Estimated by a model fitted to DFT

Fd-3m Fe3O4(100) on Pm-3m YPd3(100) | ML-predicted r2SCAN+rVV10 | work of separation 2.33 J/m²
Ta₂Ni (110) deposited on Pr (0001) | ML-predicted r2SCAN+rVV10 | work of separation 3.32 J/m²
Ni₂Si (001) deposited on Bi₁₂GeO₂₀ (110) | ML-predicted r2SCAN+rVV10 (remark: this method failed a lab check: work of separation) | work of separation 1.21 J/m²
TiRe (100) deposited on KrF₂ (112) | ML-predicted r2SCAN+rVV10 (remark: this method failed a lab check: work of separation) | work of separation 6.81 J/m²